1. LaNpCd2Sb2O2 (space group P4mm, No. 99): ML-r2SCAN shifted to the HSE06 gap theoretical maximum power conversion efficiency of a 0.5 μm thick solar cell from direct absorption 24 %
2. Nb2AlPt4Rh2 (space group I4/mmm, No. 139): ML-r²SCAN estimated Eg (with SOC) 0.0 eV
3. PtHg2Nb (space group P4/mmm, No. 123): ML-r²SCAN cohesive energy (E_coh) 3.3 eV/atom
4. Ga6CuBi5As6(11-20) surface (space group P3m1, No. 156): ML-r2SCAN+rVV10 scalar surface stress ½ Tr f (positive if tensile) 0.5 N/m
5. CsGa3Te4 (space group Cmmm, No. 65): ML-r2SCAN+rVV10 elastic tensor component C13 12 GPa
6. AlPdP (space group P63/mmc, No. 194): ML-r²SCAN reflectance (λ = 650 nm) 47 %
7. Yb3(TeO6)(GaO3) (space group P2, No. 3): ML-r²SCAN mh* (∥ c) 11 m₀
8. Sr3RhSn3 (space group I4/mmm): ML-r²SCAN (remark: probably metallic, and in good metals electrons carry most of the heat) lower limit of lattice thermal conductivity 0.44 W m-1 K-1
9. OMgPt (space group P-62m, No. 189): ML-r²SCAN largest frequency gap in the phonon band structure 41 cm⁻¹
10. SrAl2Te4 (space group Cccm, No. 66): ML-r2SCAN+rVV10 estimated dE_g/d ln V 1.4 eV
11. Rb6MnCl8 (space group R-3, No. 148): ML-r²SCAN r²SCAN energy gap without spin-orbit interaction 4.2 eV
12. CaCdO2 (space group Pna21, No. 33): ML-r2SCAN shifted to the HSE06 gap direct-transition absorption coefficient α(589 nm) 0 per μm